Predictions of a model fitted to DFT for real and hypothetical materials:

compound  symmetry  method  estimated E_gap [eV]
AcScGeO5  C2/c  ML-r2SCAN meta-GGA  4.26
Sc6Fe2Te  Immm  ML-r2SCAN meta-GGA  0.00
C2SF6  P2_1/m  ML-r2SCAN+rVV10  5.07
SrGeSi2Se6  Cmcm  ML-r2SCAN meta-GGA  2.18
Ti4AgIn3  I4/mmm  ML-r2SCAN meta-GGA  0.00
ordered BaCa2Mg0.5Cd0.5Te4  C2/c  ML-r2SCAN+rVV10  1.76
CaPt2Al5  Immm  ML-r2SCAN meta-GGA  0.00
La2Y2Lu3Cu3O15  P4/n  ML-r2SCAN+U  0.90